These calculated values have been blurred a little, so none is exact

ZrHfO4 (Pc), complex of N incorporated on the O sublattice and Y incorporated on the Hf sublattice, an ordered alloy
functional: approximate DFT-HSE06
remark: the host may rearrange around N_O–Y_Hf(+6); N_O–Y_Hf(+6) may not be converged; the host may rearrange around N_O(+7); N_O(+7) may not be converged; the host may rearrange around Y_Hf(+1)
binding energy for Fermi level at the host's own trapped hole's level (> 0 is attractive): 1 eV